Every entry in this file is a machine-learned estimate of what the listed functional would return, not a calculated or measured result. Some random noise has been added.

With exchange and correlation described by estimated DFT-HSE06, the interstitial detachment energy (cost of moving the added interstitial far from the cluster, all species neutral) for one Nb atom in an interstitial position added to the vacancy-centred SeV cluster in diamond-cubic Ge (Fd-3m) is 2.60 eV.
If estimated DFT-HSE06 is used for the O-Ti pair (O_C–Ti_i) in 4H-SiC (#186), the resulting binding energy (positive if they attract) (between neutral defects) is about 1.81 eV.
For reference, the estimated DFT-r2SCAN work of separation (relaxed, with the impurity staying on whichever surface gives the lower energy) for Au (111) on WB (112) with S at an areal density of 11.3 nm^-2 trapped beneath the film (remark: not checked against measurements) is about 0.09 J m⁻².
Based on estimated DFT-HSE06, the pair stabilization energy (energy saved by combining two neutral defects into a neutral complex) for an extra Mo atom on the monolayer next to the N adatom in 1L-MoSe₂ is estimated at 2.20 eV.
According to estimated DFT-HSE06, the sequential binding energy (energy with which the preformed neutral cluster holds one further neutral interstitial) for interstitial Zr attached to a cluster of one Be substituted next to a vacancy in diamond-cubic Ge (Fd-3m) equals 3.4 eV.
The value we adopt for the estimated DFT-r2SCAN dopant segregation energy (positive if the dopant prefers the semiconductor interior to every interface site) of Mo at an interstitial site in the interfacial region of EuSi₂/Si (110) (remark: an idealized interface) is about -2.98 eV.
In estimated DFT-HSE06, the interstitial binding energy (relative to the existing neutral cluster and a distant neutral interstitial, positive if bound) associated with the Ta_i defect trapped by a vacancy decorated with two Sb on adjacent substitutional sites in diamond cubic Si (Fd-3m) is about 3.00 eV.
With exchange and correlation described by estimated DFT-HSE06, the binding energy Eb (neutral pair from neutral constituents, positive = bound) for Fe incorporated on the Ge sublattice adjacent to Cu in an interstitial position in zinc-blende Si0.5Ge0.5 (chemically ordered alloy) is about 1.9 eV.
The short answer is that the estimated DFT-r2SCAN dopant segregation energy for the Li interstitial at the junction of NbGe₂ (CrSi2 type) and Si (111) (remark: an idealized interface) is about -0.79 eV.
Method: estimated DFT-HSE06; property: complex binding energy (neutral pair from neutral constituents, energy released on pairing); structure: a vacancy of Si next to Co on Si's site in zinc-blende SiGe (F-43m, an ordered alloy); value: about 0.59 eV.
With estimated DFT-HSE06, the E_bind (neutral pair from neutral constituents, positive means attraction) for B on Sr's site next to Sn on Sr's site in tetragonal SrTiO3 (I4/mcm) is about 0.6 eV.
The estimated r2SCAN+rVV10 prediction for the interfacial work of separation (both surfaces relaxed, impurity retained by the one that binds it more strongly) of the W (110)/TiC (001) stack with S at a coverage of 0.92 ML between the layers (remark: this method has passed no lab check, and failed one on pairs that react) is 1.51 J m⁻².
When the interface between Al (111) and HfSi₂ (101) containing O at an areal density of 10.7 nm^-2 (remark: not checked against measurements) is treated with estimated DFT-r2SCAN, the work of adhesion (energy per area to part the interface into relaxed surfaces, leaving the impurity where the energy is lower) is 0.6 J m⁻².
For the neutral-interstitial binding energy for a vacancy decorated with one Si on adjacent substitutional sites in diamond-cubic Ge after capturing one S atom in an interstitial position, the estimated DFT-HSE06 value is 3.3 eV.
The entry for Pt (111) in contact with RuO₂ (100) across an interface containing Cr at 2/3 monolayer coverage (remark: not checked against measurements) records the estimated DFT-r2SCAN film-substrate work of separation (including relaxation, with the impurity remaining on the surface where it is more stable) as 2.5 J m⁻².
Estimated DFT-HSE06 | an oxygen-site vacancy neighboring scandium at an interstitial site in rutile (titanium(IV) oxide) | binding energy (positive if they attract) (between neutral defects) | -0.9 eV
For the vacancy-dopant cluster S2V in diamond-cubic Ge, we find the estimated DFT-HSE06 vacancy-dopant cluster binding energy (amount by which the neutral cluster lies below all its isolated neutral parts) to be about 4.4 eV.
Estimated DFT-HSE06 puts the binding energy (positive if they attract) (between neutral defects) for a pair made of a N interstitial and a Sc interstitial in monoclinic ordered Hf0.5Zr0.5O2 (Pc, monoclinic, modeled as an ordered alloy) at 4.53 eV.
